crystal, space group, method, permittivity at 633 nm (ε1)
Ba2Pd4AgRu3, P-4m2, ML-DFT (r2SCAN), -1.2
ScTiCu4Zn2, I41/amd, ML-DFT (r2SCAN), -1.5